These calculated values have been blurred a little, so none is exact

According to approximate HSE06 hybrid DFT, interstitial Cl (Cl_i) diffusion in rutile O2Sn (1- charge state) has a migration barrier Em in the [0 0 1] direction of 0.47 eV.

According to approximate HSE06 hybrid DFT, interstitial Co (Co_i) diffusion in rocksalt MgO (1+ charge state, unpaired electrons: 2) has a migration barrier in all three dimensions of 0.01 eV.

According to approximate HSE06 hybrid DFT, Ru migration by the interstitial mechanism in InP [F-43m] (zinc-blende, charge 0, unpaired electrons: 2) has a migration barrier in all three dimensions of 0.86 eV.

According to approximate r2SCAN meta-GGA, interstitial F (F_i) diffusion in fluorite-type CoSi2 (remark: The final single points moved r2SCAN's barrier by -0.30 eV, so it depends on the k-points, or on which electronic state a run finds) has a migration barrier in all three dimensions of 1.65 eV.

At the approximate r2SCAN meta-GGA level, Li migration by the interstitial mechanism in SiO2 [P3221] (α-quartz, charge +1) shows a migration barrier Em in the [0 0 1] direction of 0.63 eV.

At the approximate r2SCAN meta-GGA level, interstitial W (W_i) diffusion in ordered zincblende Si0.5Ge0.5 (neutral charge state) (remark: At the highest saddle the closed shell isn't the lowest electronic state; If the spin changes on the way, to 2 unpaired electrons, the barrier in r2SCAN could be as low as 2.16 eV; If the spin changes on the way, to 2 unpaired electrons, the barrier in HSE06 could be as low as 2.18 eV; If the spin changes on the way, to 4 unpaired electrons, the barrier in r2SCAN in the smaller cell could be as low as 2.20 eV) shows a migration barrier in all three dimensions of 2.39 eV.

According to approximate HSE06 hybrid DFT, diffusion of O-site N via O vacancies in zircon-type HfO4Si (1- charge state) (remark: At the highest saddle the closed shell isn't the lowest electronic state) has a migration barrier Em in the [0 1 0] direction of 4.23 eV.

At the approximate r2SCAN meta-GGA level, diffusion of Cd-site Ni via Cd vacancies in zincblende CdTe (2- charge state, unpaired electrons: 2) shows a migration barrier in all three dimensions of 0.78 eV.

At the approximate HSE06 hybrid DFT level, interstitial Pt (Pt_i) diffusion in zincblende GaSb (neutral charge state) shows a migration barrier in all three dimensions of 0.2 eV.

According to approximate r2SCAN meta-GGA, diffusion of Si-site P via Si vacancies in 4H-CSi (2- charge state, unpaired electrons: 1) has an E_mig within the (0 0 1) plane of 3.23 eV.

At the approximate r2SCAN meta-GGA level, interstitial Al (Al_i) diffusion in polar orthorhombic HfO2 (3+ charge state) (remark: 1 of the search's elastic bands or relaxations gave no result, which could hide a lower path) shows a migration barrier Em in the [0 0 1] direction of 2.53 eV.

According to approximate r2SCAN meta-GGA, diffusion of O-site N via O vacancies in bixbyite O3Y2 (1+ charge state) has a migration barrier in all three dimensions of 1.37 eV.

According to approximate r2SCAN meta-GGA, diffusion of Al-site Be via Al vacancies in θ-Al2O3 (4- charge state) (remark: The guest and the vacancy have formal charges of one sign, so they may repel, and be kept together only by the definition) has a migration barrier Em in the [0 1 0] direction of 2.14 eV.

At the approximate HSE06 hybrid DFT level, Na migration by the interstitial mechanism in Ge [Fd-3m] (diamond-cubic, charge +1) shows a migration barrier in all three dimensions of 0.85 eV.

At the approximate r2SCAN meta-GGA level, diffusion of Ni-site vanadium via Ni vacancies in fluorite-type NiSi2 (remark: The search reached its limit of time before it had tried every likely hop, so a lower path is likelier than usual; The final single points moved r2SCAN's barrier by +0.37 eV, so it depends on the k-points, or on which electronic state a run finds; In r2SCAN the search met a form with two or more host atoms on other elements' sites, 2.4 eV under the path's top) shows a migration barrier in all three dimensions of 2.81 eV.

According to approximate HSE06 hybrid DFT, interstitial Sb (Sb_i) diffusion in zincblende AsGa (1+ charge state) has a migration barrier in all three dimensions of 0.87 eV.

At the approximate r2SCAN meta-GGA level, interstitial N (N_i) diffusion in bcc Mo shows a migration barrier in all three dimensions of 0.56 eV.

According to approximate r2SCAN meta-GGA, interstitial Fe (Fe_i) diffusion in ordered crystalline GaInO4Zn (2+ charge state, unpaired electrons: 4) has a migration barrier Em in the [0 1 0] direction of 1.02 eV.

At the approximate HSE06 hybrid DFT level, interstitial Cl (Cl_i) diffusion in wurtzite GaN (1+ charge state) shows a migration barrier in all three dimensions of 1.28 eV.

According to approximate r2SCAN meta-GGA, Ga migration by the vacancy mechanism in TiO2 [P42/mnm] (rutile, on Ti's site, paired with a vacancy of Ti, charge -5) (remark: The guest and the vacancy have formal charges of one sign, so they may repel, and be kept together only by the definition) has an E_mig within the (0 0 1) plane of 1.22 eV.

According to approximate r2SCAN meta-GGA, interstitial Ti (Ti_i) diffusion in ordered ferroelectric Hf0.5Zr0.5O2 (4+ charge state) (remark: The lowest form's or the saddle's largest moves, in the smaller cell and then in HSE06, add up to over 0.8 Å, so HSE06's value is less sure) has a migration barrier Em in the [1 0 0] direction of 2.45 eV.